These calculated values have been blurred a little, so none is exact.

The CBO (WTeSe relative to PdS2) that approximate r2SCAN+rVV10 with HSE06 band edges assigns to a vertical WTeSe/PdS2 heterostructure of monolayers is about 0.51 eV.
With the approximate hybrid DFT (HSE06) functional, the VBO (GaP relative to Si) for the interface between the GaP film and the Si(001) substrate works out to -0.9 eV.
If approximate PBE0 is used for a Si–vacancy defect pair (Si_Al–v_Al) in aluminium nitride, the resulting transition level ε(2+/+) measured from the VBM is about 1.19 eV.
The EF − Ev at the interface obtained with approximate r2SCAN+rVV10 with HSE06 band edges for PrHg (110) on GaAs (110) (remark: this method failed a lab check: a barrier's change between two metals on one substrate; 4f levels left out) is 0.96 eV.
Our approximate r2SCAN+rVV10 estimate of the interfacial work of separation for CuAu (101) on MgGa2O4 (001) (remark: this method failed a lab check: a work of adhesion's change between two substrates) is 0.4 J m⁻².
For the transition level ε(-/2-) measured from the VBM of Al on Si's site next to La on Hf's site in HfSiO4 (I41/amd) (remark: Al_Si–La_Hf can rearrange into a lower defect), approximate PBE0 yields 1.29 eV.
With approximate r2SCAN (VASP, relaxed, force limit: 0.01), the change in electron Schottky barrier height for C in a void of the film (site 1, with no as neighbours) at a contact of amorphous Ti0.33Si0.67 on Si, sample 4 is -0.05 eV.
Q: What is the approximate DFT (r2SCAN) association energy for Mg_Zn⁰ + O_i²⁻ → (Mg_Zn–O_i)²⁻ (positive means attraction) for a Mg–O defect pair (Mg_Zn–O_i) in indium gallium zinc oxide (P2/m, ordered alloy structure)? A: about -0.01 eV.
Using approximate hybrid DFT (HSE06), we find that the metastable transition level ε(0/-) measured down from the CBM for an Y–F defect pair (Y_Zr–F_i) in m-zirconium oxide (remark: Y_Zr–F_i(0) can rearrange into a lower defect; the host may rearrange around Y_Zr–F_i(0); Y_Zr–F_i can rearrange into a lower defect) is 3.26 eV.
